In place of calculations or measurements, all entries below give a machine-learned model's estimate of what the named method would yield. Some random noise has been added.

In the case of one Se atom in place of a host O atom and C at an interstitial site in adjacent positions in the CeO2 lattice (remark: all defects neutral), the pair binding energy from ML-estimated HSE06 is 0.4 eV.
Modelling the Zn interstitial and the Be_Ge substitutional defect in adjacent positions in the germanium lattice with ML-estimated HSE06, one finds that the binding energy (drop in energy from two distant neutral defects to one neutral pair) is about 2.07 eV.
For Ca on the In sublattice as a nearest neighbour of substitutional Re on the In site in InP, the neutral-pair binding energy expected from ML-estimated HSE06 is 0.38 eV.
Modelling the nearest-neighbour pair of the Ta_Ga substitutional defect and the V_As defect in GaAs with ML-estimated HSE06, one finds that the pairing energy (isolated neutral defects minus neutral pair, positive if bound) is about 1.5 eV.
The value we adopt for the ML-estimated r2SCAN segregation energy (best interface site versus semiconductor bulk, negative values favour pile-up) of one Mn atom in an interstitial position at the interface of Si(110) with an overlayer of RuO2 (remark: an idealized interface) is 0.0 eV.
This section concerns the product of an extra Ag atom between lattice sites falling into a vacancy on the Ti sublattice in SrTiO3 (I4/mcm), whose neutral binding energy (referenced to the two isolated neutral defects, positive if pairing is favoured) in ML-estimated HSE06 is 6.9 eV.
Using ML-estimated r2SCAN, we find that the dopant segregation energy for an interstitial Pt atom where IrSi (MnP type) meets SiGe(110) (remark: an idealized interface) is -1.69 eV.
For a system consisting of interstitial Ti bound to the vacancy-dopant cluster PV in germanium, the ML-estimated HSE06 interstitial trapping energy (energy before capture minus energy after, neutral charge states throughout) is about 3.4 eV.
The ML-estimated r2SCAN result for the minimum segregation energy (interface minus semiconductor interior, at the most favourable site) of an interface between YIr and Si(001) containing substitutional B (remark: an idealized interface) is about -0.73 eV.
Going by ML-estimated HSE06, the pair stabilization energy (energy saved by combining two neutral defects into a neutral complex) for Si3N4 (P63/m) with an extra H atom between lattice sites sitting right next to the H interstitial should be about 2.12 eV.
For a system consisting of a single As atom replacing Si at the buried interface of amorphous Al0.5Ca0.5O0.91N0.23-covered Si3Ge(001) (remark: an idealized interface; a learned potential made the glass), the ML-estimated r2SCAN segregation energy per dopant atom is about -0.7 eV.
The table lists the ML-estimated HSE06 incremental interstitial binding energy for a vacant site bordered by one Al in substitutional positions in germanium with interstitial Al attached (remark: all defects neutral) as 4.35 eV.
In ML-estimated r2SCAN+rVV10, the relaxed interfacial work of separation associated with Ag(001)/rock salt-type VC(001) with an amount of Cr equivalent to 0.20 ML between film and substrate (remark: this method has passed no lab check, and failed one on pairs that react) is about 1.7 J/m².
According to ML-estimated HSE06, the pair binding energy (neutral charge states, negative if unbound) for the Ta_Ge substitutional defect and the Cl-on-Ge substitution side by side in germanium equals 1.8 eV.
The ML-estimated HSE06 prediction for the binding energy (cost of moving the two defects far apart, all species neutral) of a pair of adjacent defects in bixbyite Y2O3 comprising a single Ni atom replacing Y and F substituting for O is 1.5 eV.
For a single Pd interstitial as a nearest neighbour of the Li-on-Al substitution in AlN (P63mc), we find the ML-estimated HSE06 binding energy (cost of moving the two defects far apart, all species neutral) to be 6.1 eV.
